Worth remembering: Ca3Ta4Ni3 (I-43d, no. 220) has an ML-estimated average volume per atom of 19.77 Å³.